Estimated by a model fitted to DFT

Within ML-estimated r2SCAN+rVV10, the Hf$_3$AlN(010)/ScAl$_3$C$_3$(0001) interface (remark: this method failed a lab check: work of separation) is found to have a W$_{sep}$ of 2.35 J/m2. the NiMnSb(100)/rhombohedral GeTe(11$\bar{2}$0) interface was studied in ML-estimated r2SCAN+rVV10 (remark: this method failed a lab check: work of separation), where its W$_{sep}$ equals 1.86 J/m2. the Sc$_5$Si$_3$(0001)/PtSn$_2$(111) interface was studied in ML-estimated r2SCAN+rVV10, where its W$_{sep}$ equals 2.6 J/m2. Within ML-estimated r2SCAN+rVV10, the ZrH$_2$(112)/ScS(100) interface is found to have a W$_{sep}$ of 1.24 J/m2. Within ML-estimated r2SCAN+rVV10, Pnma NiSi(001) on Fm-3m NdSb(100) is found to have a W$_{sep}$ of 1.67 J/m2. the Pt$_2$B(10$\bar{1}$0)/CuAl(001) interface was studied in ML-estimated r2SCAN+rVV10, where its W$_{sep}$ equals 3.22 J/m2. Within ML-estimated r2SCAN+rVV10, Im-3m Ta(110) on Fd-3m CoCr2O4(110) (remark: this method failed a lab check: work of separation) is found to have a W$_{sep}$ of 3.55 J/m2. Within ML-estimated r2SCAN+rVV10, the Pd$_3$Te$_2$(110)/Mn$_2$Au(001) interface is found to have a W$_{sep}$ of 2.7 J/m2. Within ML-estimated r2SCAN+rVV10, the SrHg(111)/Pt$_3$Ge(101) interface is found to have a W$_{sep}$ of 2.37 J/m2. P-3m1 SrMg2As2(0001) on F-43m GaP(111)B was studied in ML-estimated r2SCAN+rVV10, where its W$_{sep}$ equals 1.21 J/m2. Pm-3m ErMg(100) on P63/mmc V2AlC(0001) was studied in ML-estimated r2SCAN+rVV10, where its W$_{sep}$ equals 3.16 J/m2. the monoclinic HfZrO$_4$(001) [ferroelectric hafnia (100)]/PtS(101) interface was studied in ML-estimated r2SCAN+rVV10, where its W$_{sep}$ equals 0.89 J/m2. Within ML-estimated r2SCAN+rVV10, the FeRh(100)/RuAs$_2$(101) interface (remark: this method failed a lab check: work of separation) is found to have a W$_{sep}$ of 3.27 J/m2. Within ML-estimated r2SCAN+rVV10, the V(111)/Ni$_3$P(110) interface is found to have a W$_{sep}$ of 4.28 J/m2. Within ML-estimated r2SCAN+rVV10, pyrochlore Gd2Ti2O7(110) deposited on cubic Cs2PtCl6(110) is found to have a W$_{sep}$ of 0.54 J/m2. Within ML-estimated r2SCAN+rVV10, the Nb$_2$B$_3$(010)/PtGe$_2$(101) interface is found to have a W$_{sep}$ of 3.65 J/m2. the Co$_2$MnAl(100)/InSe(0001) [P6$_3$/mmc] interface was studied in ML-estimated r2SCAN+rVV10 (remark: this method failed a lab check: work of separation), where its W$_{sep}$ equals 1.28 J/m2. Within ML-estimated r2SCAN+rVV10, the Pd(110)/InOF(011) interface (remark: this method failed a lab check: work of separation) is found to have a W$_{sep}$ of 1.26 J/m2. Within ML-estimated r2SCAN+rVV10, the NbAs$_2$(001)/In(101) interface is found to have a W$_{sep}$ of 2 J/m2. Within ML-estimated r2SCAN+rVV10, the NbSe$_2$(0001)/ZrSe$_3$(001) interface (remark: this method failed a lab check: work of separation) is found to have a W$_{sep}$ of 0.31 J/m2. Within ML-estimated r2SCAN+rVV10, the YGa$_2$(10$\bar{1}$1)/Sb$_2$Te$_3$(0001) interface (remark: this method failed a lab check: work of separation) is found to have a W$_{sep}$ of 0.76 J/m2. Fm-3m Ag(110) on R-3m KYS2(0001) was studied in ML-estimated r2SCAN+rVV10 (remark: this method failed a lab check: work of separation), where its W$_{sep}$ equals 0.3 J/m2. Within ML-estimated r2SCAN+rVV10, the RbHoO$_2$(10$\bar{1}$4)/TeO$_2$(110) interface is found to have a W$_{sep}$ of 1.18 J/m2. the TmTl(111)/Au(111) interface was studied in ML-estimated r2SCAN+rVV10, where its W$_{sep}$ equals 2.65 J/m2.